| Compound | Space group | Method | Shear modulus [GPa] |
|---|---|---|---|
| VInBiS3O3 | P-1 | ML-r2SCAN+U | 21.7 |
| Rb4MgMoN4 | I222 | ML-r2SCAN | 16.4 |
| LaY3Ir4Pd4O24 | Cm | ML-r2SCAN | 70 |
| Dy6InAg3Se12 | P1 | ML-r2SCAN | 24.9 |